Properties predicted by machine learning for known or invented materials (not calculations).

BeIn2Se4 (space group I-42m), In and Be on each other's sites, charge: 0 / ML-DFT-r2SCAN / energy cost of swapping two nearby atoms: 0.6 eV
tetragonal Se2 Si1 (space group I-42d), Cl replacing Se, in the growth that favours it most / ML-r2SCAN+rVV10 with HSE06 band edges (remark: further charges may be stable) / defect formation energy at mid-gap: 1.3 eV
monoclinic Ca2 Li4 S1 Se7 Si2 (space group P2) / ML-DFT-r2SCAN / hole effective mass mp*: 1.0 m0
hexagonal TaB2 (10-12)/cubic BeSe (110) Schottky contact / ML-r2SCAN+rVV10 with HSE06 band edges (remark: this method failed a lab check) / electron injection barrier: 1.5 eV
monoclinic Mn2 N5 S5 Zr8 (space group Cm) / ML-DFT-r2SCAN / formation energy per atom: -1.7 eV/atom
monoclinic Gd3BiO3 (100)/rhombohedral KBrO3 (11-20) / ML-r2SCAN+rVV10 (remark: this method failed a lab check) / work of interfacial separation: 1.5 J/m^2
double-layer MnTe2 / ML-r2SCAN+rVV10 (remark: this method failed a lab check) / interlayer separation energy: 0.38 J/m^2
β-(Al0.75Ga0.25)2O3/β-Al1.25In0.5Ga0.25O3 interface (substrate: β-Al1.5Ga0.5O3(−201)) / an ML model of a dielectric-dependent hybrid + spin-orbit coupling (remark: this method failed a lab check) / valence band offset of β-Al1.5Ga0.5O3 with respect to β-Al1.25In0.5Ga0.25O3: -0.6 eV